# Approximate values from a learned model (not simulated directly)

[ML-DFT-PBEsol] Cd3HgO4 (Pmn2_1): bulk modulus B = 99 GPa
[ML-r²SCAN+D4] Ta4GeTe2S4N2 (Cm): bulk modulus B = 50.5 GPa